Machine-learning estimates, not calculations

Pm-3m YB6(111) on Pm-3m SrHg(110) / ML-predicted r2SCAN+rVV10 / work of separation W_sep: 1.21 J/m2
Ag(110) deposited on SnO2(100) / ML-predicted r2SCAN+rVV10 (remark: this method failed a lab check: work of separation) / work of separation W_sep: 1.05 J/m2
Pm-3m NdHg(110) on P-31m Ta2N(10-10) / ML-predicted r2SCAN+rVV10 / work of separation W_sep: 2.76 J/m2
LaRh(010) deposited on VNi3(101) / ML-predicted r2SCAN+rVV10 / work of separation W_sep: 3.06 J/m2
scheelite-structured CaMoO4(001) covered by Ce(001) / ML-predicted r2SCAN+rVV10 (remark: this method failed a lab check: a work of adhesion's change between two substrates) / work of separation W_sep: 2.15 J/m2
TiAl(001) deposited on LaCuO3(01-12) / ML-predicted r2SCAN+rVV10 / work of separation W_sep: 9.42 J/m2
LaMg3(110) deposited on NbC(100) / ML-predicted r2SCAN+rVV10 / work of separation W_sep: 1.98 J/m2
Na(110) deposited on TaS3(10-1) / ML-predicted r2SCAN+rVV10 / work of separation W_sep: 1.02 J/m2
Bi2Al4O9(100) deposited on rhombohedral BaTiO3(11-20) / ML-predicted r2SCAN+rVV10 / work of separation W_sep: 1.07 J/m2
SiTe2(10-10) deposited on PbTi3O7(001) / ML-predicted r2SCAN+rVV10 (remark: this method failed a lab check: work of separation) / work of separation W_sep: 0.38 J/m2
P63/mmc V2AlC(0001) on P63/mmc Ho(10-10) / ML-predicted r2SCAN+rVV10 / work of separation W_sep: 3.55 J/m2
HoS(100) deposited on NbAu2(10-11) / ML-predicted r2SCAN+rVV10 / work of separation W_sep: 2.04 J/m2
TbZn(110) deposited on Ta2Ni(101) / ML-predicted r2SCAN+rVV10 / work of separation W_sep: 3.42 J/m2
Y2C(0001) deposited on Cu2MgSiS4(010) / ML-predicted r2SCAN+rVV10 (remark: this method failed a lab check: work of separation) / work of separation W_sep: 1.61 J/m2
CaTi2O4(010) deposited on VH2(110) / ML-predicted r2SCAN+rVV10 / work of separation W_sep: 2.42 J/m2
Fm-3m MgS(100) on Pm-3m TlCl(110) / ML-predicted r2SCAN+rVV10 / work of separation W_sep: 0.53 J/m2
rock salt-structured LiCl(001) covered by Pt(111) / ML-predicted r2SCAN+rVV10 (remark: this method failed a lab check: a work of adhesion's change between two substrates) / work of separation W_sep: 0.57 J/m2
Ca(100) deposited on AlB2(0001) / ML-predicted r2SCAN+rVV10 / work of separation W_sep: 2.62 J/m2
Fe(111) deposited on VRh3(111) / ML-predicted r2SCAN+rVV10 / work of separation W_sep: 4.28 J/m2
ScB2(11-20) deposited on MoP2(111) / ML-predicted r2SCAN+rVV10 / work of separation W_sep: 3.03 J/m2
Ti2InN(0001) deposited on tetragonal MoO2(101) / ML-predicted r2SCAN+rVV10 / work of separation W_sep: 4.21 J/m2
I4/m Nb5Te4(110) on Fm-3m Au(100) / ML-predicted r2SCAN+rVV10 / work of separation W_sep: 1.34 J/m2
ScRh3(100) deposited on KCuO2(010) / ML-predicted r2SCAN+rVV10 (remark: this method failed a lab check: work of separation) / work of separation W_sep: 0.42 J/m2
Cu2CdGeTe4(001) deposited on BeO2H2(011) / ML-predicted r2SCAN+rVV10 / work of separation W_sep: 0.25 J/m2